formula	symmetry	method	η_max of an ideal 0.5 μm thick solar cell (direct transitions only) [%]
Ti₂Ge₂O₇	#1	ML-r2SCAN+U shifted to the HSE06 gap	4.6